ML estimates for known or invented materials

Crystal	Space group	Case	Theory	Formation energy [eV]
Li10TlVMo10Se16	Fm-3m, cubic	neutral missing Se atom, Se-rich	ML-r2SCANh	3.70
Zr3Ga3Al	C2/m, monoclinic	neutral missing Al atom, Al-rich	ML-r2SCAN+rVV10	2.36
BaZn2(AsO4)2	R-3, rhombohedral	neutral missing O atom, O-rich	ML-PBEsol	2.08
Ru3SeS5	P21	neutral S vacancy, S-rich	ML-r2SCAN+rVV10	3.57